Rough figures, taken from calculations and perturbed at random

Task: estimate the approximate HSE06 result for Mg in place of one B atom paired with Mg substituting for B in bulk hexagonal BN (remark: the host may rearrange around Mg_B–Mg_B(+1); Mg_B–Mg_B can rearrange into a lower defect).
Answer: reaction energy gain for Mg_B(0) + Mg_B(+1) → Mg_B–Mg_B(+1) 3.24 eV

Task: estimate the approximate HSE06 result for Au on Si's site next to interstitial Cr in silicon.
Answer: energy gain upon Au_Si(0) + Cr_i(+1) → Au_Si–Cr_i(+1) 0.76 eV

Task: estimate the approximate HSE06 result for the F_O substitutional defect immediately neighbouring one S atom in place of a host O atom in monoclinic HfO2 [P21/c] (remark: F_O–S_O(+7) is lower with its parts further apart; F_O–S_O(+7) may not be converged; the host may rearrange around S_O(+6); S_O(+6) may not be converged; a level of F_O–S_O may be missing).
Answer: binding energy (attraction positive) for F_O(+1) + S_O(+6) → F_O–S_O(+7) -1.12 eV

Q: What does approximate HSE06 give for a complex of Ti on the Al site and Zn in place of one Al atom in α-Al2O3?
A: The stabilization energy of the pair in Ti_Al(-1) + Zn_Al(-1) → Ti_Al–Zn_Al(-2) is -0.17 eV.